* VTcO4 [I41md]: ML-HSE estimated E_gap 1.09 eV
* TlNaF2 [P2/m]: ML-r²SCAN (remark: without LO-TO splitting) highest Γ-point phonon frequency 327 1/cm
* ordered ZnSe0.25S0.75 [P-43m], S_Zn: ML-HSE (remark: further charges may be stable) (0/−) charge transition level above the VBM 1.85 eV
* cubic argon(100) grown on hexagonal YCuO2(11-20): ML-r2SCAN+rVV10 (remark: this method failed a lab check) work of separation W_sep 0.17 J/m^2
* glassy Hf0.86Ca0.14O1.86: ML-r²SCAN (remark: a learned potential made the glass) static relative permittivity 18.2
* Ni4ErO(BO3)3 [Cm]: ML-r²SCAN (remark: 4f levels left out) estimated E_gap 2.28 eV
* Rb2WO4 [C2/m], Ba on Rb's site, in the growth that favours it most: ML-r2SCAN with HSE06 band edges (remark: further charges may be stable) defect formation energy E^f for a mid-gap Fermi level -0.91 eV
* LaYFe2Si4 [Pm]: ML-r2SCAN, quasi-harmonic to first order r2SCAN-calculated average linear thermal expansivity at T = 300 K 10.0 ×10⁻⁶ K⁻¹
* Cmcm InBr(110) on F-43m BeS(111)B: ML-r2SCAN+rVV10 (remark: this method failed a lab check) work of separation W_sep 0.61 J/m^2
* Ca3TeSe2 [Pmmn]: ML-r2SCAN and r2SCAN+rVV10 static dielectric constant 11.5
* amorphous Ta26Se69Te5: ML-r2SCAN+rVV10 (remark: a learned potential made the glass) modulus of elasticity 30.2 GPa
* glassy Se0.75P0.25: ML-r²SCAN (remark: a learned potential made the glass) static relative permittivity 9.9